Formula & Theory & Remark & Schottky barrier Φ$_{n}$ [eV] \\
\hline
monolayer InSe on PdBi2 & ML-r2SCAN+rVV10 with HSE06 band edges & this method failed a lab check & 0.08 \\
1L BiOCl/Cu(111) interface & ML-r2SCAN+rVV10 with HSE06 band edges & this method failed a lab check & -0.25 \\
monolayer PdSe2 on TiN(110) & ML-r2SCAN+rVV10 with HSE06 band edges & this method failed a lab check & 0.98 \\
monolayer ZrNCl on Cd(10-10) & ML-r2SCAN+rVV10 with HSE06 band edges & this method failed a lab check & 0.16 \\
1L h-BN/ZrSiSe interface & ML-r2SCAN+rVV10 with HSE06 band edges & this method failed a lab check & 3.78 \\
1L α-In$_{2}$Se$_{3}$ (tetrahedral In down)/Ta$_{2}$Se interface & ML-r2SCAN+rVV10 with HSE06 band edges & this method failed a lab check & 0.13 \\
1L PtTe$_{2}$/Re(0001) interface & ML-r2SCAN+rVV10 with HSE06 band edges & this method failed a lab check & 0.92 \\
monolayer ZrSe2 on IrTe2 & ML-r2SCAN+rVV10 with HSE06 band edges & this method failed a lab check & 0.26 \\
1L Sb$_{2}$Te$_{3}$/ZrSiTe interface & ML-r2SCAN+rVV10 with HSE06 band edges & this method failed a lab check & 0.39 \\
monolayer arsenene on Co(10-10) & ML-r2SCAN+rVV10 with HSE06 band edges & this method failed a lab check & 0.82 \\
1L Bi$_{2}$Te$_{3}$/Fe(110) interface & ML-r2SCAN+rVV10 with HSE06 band edges & this method failed a lab check & -0.71 \\
monolayer Bi2Te3 on VTe2 & ML-r2SCAN+rVV10 with HSE06 band edges & this method failed a lab check & -0.18 \\
1L HfS$_{2}$/Ti$_{3}$C$_{2}$Cl$_{2}$ interface & ML-r2SCAN+rVV10 with HSE06 band edges & this method failed a lab check & 0.24 \\
monolayer α-In2Se3 (tetrahedral In down) on Ag(110) & ML-r2SCAN+rVV10 with HSE06 band edges & this method failed a lab check & 0.11 \\
monolayer InSe on CoSi2(110) & ML-r2SCAN+rVV10 with HSE06 band edges & this method failed a lab check & 0.51 \\
1L InSe/Ru(10-11) interface & ML-r2SCAN+rVV10 with HSE06 band edges & this method failed a lab check & 0.98 \\